Predictions of a model fitted to DFT for known or invented materials (not simulated directly):

Task: estimate the ML-r2SCAN+rVV10 with HSE06 band edges result for cubic CuI(110) covered by cubic KCl(100).
Answer: barrier height for holes going from KCl to CuI -2.68 eV

Q: What does ML-r2SCAN+rVV10 with HSE06 band edges give for R-3 ScCl3(0001) on Pna21 BeSiN2(010)?
A: The barrier height for holes going from ScCl3 to BeSiN2 is -1.61 eV.

Task: estimate the ML-r2SCAN+rVV10 with HSE06 band edges result for Fm-3m KI(100) on R-3m MgAl2Se4(0001).
Answer: barrier height for holes going from KI to MgAl2Se4 -0.58 eV

Task: estimate the ML-r2SCAN+rVV10 with HSE06 band edges result for monoclinic In2O3(100) covered by cubic KBr(100).
Answer: barrier height for holes going from KBr to In2O3 0.14 eV